Task: estimate the ML-r²SCAN+rVV10 with HSE06 band edges result for a Ni(111) coating on zabuyelite-structured Li₂CO₃(001).
Answer: E_c − E_F at the interface 4.10 eV

Q: What does ML-r²SCAN+rVV10 with HSE06 band edges give for RuAl(110) on Sr-ended SrSnO3(010) (orthorhombic perovskite structure)?
A: The E_c − E_F at the interface is 0.20 eV.